Surrogate-model predictions

surrogate HSE06 hybrid DFT run on zinc-blende GaAs, nearest-neighbor Na_{i}–Cu_{Ga} pair finished: E_bind (Cu_{Ga}[2-] + Na_{i}[+] ⇌ (Cu_{Ga}–Na_{i})[-], isolated defects minus complex) = 0.85 eV
surrogate HSE06 hybrid DFT run on cubic InP [F-43m, cubic], nearest-neighbor V_{In}–Ba_{In} pair (remark: shallow levels aren't counted) finished: (+/0) level relative to the valence band maximum = 0.34 eV
ML-predicted HSE06 hybrid DFT run on HfSiO4 [I41/amd], In on Hf's site next to Na on Hf's site (remark: shallow levels aren't counted) finished: (-/2-) level's depth below the conduction band minimum = 6.05 eV
ML-predicted HSE06 hybrid DFT run on BN [F-43m], Be on B's site next to Zn on B's site (remark: shallow levels aren't counted) finished: (0/-) level relative to the valence band maximum = 0.78 eV
ML-predicted r2SCAN meta-GGA run on TaN [P-6m2, hexagonal], vacancy-mediated Ru diffusion on the N sublattice, WC-type finished: migration barrier = 4.98 eV
estimated HSE06 hybrid DFT run on diamond-cubic Ge [Fd-3m], Nb on Ge's site next to a vacancy of Ge finished: E_bind (neutral pair from neutral constituents, isolated defects minus complex) = 2.07 eV
surrogate r2SCAN meta-GGA run on ZnSe [F-43m, cubic], interstitial Sb (Sb_{i}) diffusion, zinc-blende, doubly positive finished: migration barrier = 0.87 eV
estimated HSE06 hybrid DFT run on monoclinic HfO2 [P21/c, monoclinic], nearest-neighbor Nb_{Hf}–Cu_{Hf} pair (remark: shallow levels aren't counted) finished: (3-/4-) level relative to the valence band maximum = 5.23 eV
ML-estimated HSE06 hybrid DFT run on alpha-Al2O3 [R-3c], S on O's site next to interstitial H finished: E_bind (S_{O}[0] + H_{i}[+] ⇌ (S_{O}–H_{i})[+], isolated defects minus complex) = 0.7 eV
ML-estimated HSE06 hybrid DFT run on zinc-blende GaP [F-43m, cubic], nearest-neighbor O_{P}–Mo_{Ga} pair (remark: shallow levels aren't counted) finished: (-/2-) level relative to the valence band maximum = 2.07 eV
ML-predicted HSE06 hybrid DFT run on sinoite (Si2N2O), nearest-neighbor V_{N}–Ag_{Si} pair (remark: shallow levels aren't counted) finished: (2-/3-) level relative to the valence band maximum = 5.81 eV
ML-HSE06 hybrid DFT run on MgO [Fm-3m], Ge on Mg's site next to Mn on Mg's site finished: E_bind (Ge_{Mg}[0] + Mn_{Mg}[0] ⇌ (Ge_{Mg}–Mn_{Mg})[0], isolated defects minus complex) = 0.32 eV
ML-HSE06 hybrid DFT run on monoclinic ZrO2, nearest-neighbor P_{Zr}–N_{O} pair finished: E_bind (N_{O}[4+] + P_{Zr}[+] ⇌ (N_{O}–P_{Zr})[5+], isolated defects minus complex) = 1.18 eV
estimated HSE06 hybrid DFT run on β-Ga2O3 [C2/m], interstitial Li next to interstitial vanadium (V, which isn't a vacancy) (remark: shallow levels aren't counted) finished: (4+/3+) level relative to the valence band maximum = 1.63 eV
surrogate HSE06 hybrid DFT run on beta-Si3N4 [P63/m, hexagonal], nearest-neighbor O_{N}–Be_{Si} pair finished: E_bind (Be_{Si}[2-] + O_{N}[+] ⇌ (Be_{Si}–O_{N})[-], isolated defects minus complex) = 2.6 eV
surrogate HSE06 hybrid DFT run on quartz (SiO2) [P3221, trigonal], nearest-neighbor Be_{i}–S_{O} pair finished: E_bind (neutral pair from neutral constituents, isolated defects minus complex) = 0.35 eV
ML-estimated HSE06 hybrid DFT run on bixbyite In2O3 [Ia-3, cubic], nearest-neighbor Sn_{In}–Nb_{In} pair finished: E_bind (Fermi energy at the conduction band edge, isolated defects minus complex) = -0.63 eV
ML-HSE06 hybrid DFT run on ZnGaInO4 [P2/m, monoclinic], nearest-neighbor W_{In}–F_{O} pair, chemically ordered alloy (remark: shallow levels aren't counted) finished: (4+/3+) level relative to the valence band maximum = 1.73 eV
ML-HSE06 hybrid DFT run on zircon-type ZrSiO4, nearest-neighbor V_{Zr}–Te_{O} pair (remark: shallow levels aren't counted) finished: (2+/0) level's depth below the conduction band minimum = 4.58 eV
surrogate HSE06 hybrid DFT run on 2H-WS2 [P63/mmc], In on W's site next to La on W's site finished: E_bind (In_{W}[-] + La_{W}[+] ⇌ (In_{W}–La_{W})[0], isolated defects minus complex) = 1.06 eV
ML-estimated HSE06 hybrid DFT run on anatase TiO2, nearest-neighbor V_{Ti}–W_{Ti} pair (remark: shallow levels aren't counted) finished: (2+/2-) level relative to the valence band maximum = 1.65 eV
ML-estimated r2SCAN meta-GGA run on CaF2 [Fm-3m, cubic], vacancy-mediated Cl diffusion on the F sublattice, fluorite-type, singly negative finished: migration barrier = 2.97 eV
ML-HSE06 hybrid DFT run on cubic Y2O3 [Ia-3, cubic], nearest-neighbor Zr_{Y}–As_{O} pair finished: E_bind (As_{O}[5+] + Zr_{Y}[+] ⇌ (As_{O}–Zr_{Y})[6+], isolated defects minus complex) = -0.75 eV
estimated HSE06 hybrid DFT run on C [Fd-3m, cubic], nearest-neighbor Mn_{i}–Al_{C} pair finished: E_bind (neutral pair from neutral constituents, isolated defects minus complex) = 5.17 eV